Estimated by a model fitted to DFT

compound & system & method & energy released by the reaction Fe_Hf(+1) + Y_Hf(+1) → Fe_Hf–Y_Hf(+2) [eV] \\
\hline
polar orthorhombic HfO2 & nearest-neighbor pair of Y replacing a Hf atom and a Fe_Hf substitution & ML-predicted HSE06 & 0.24 \\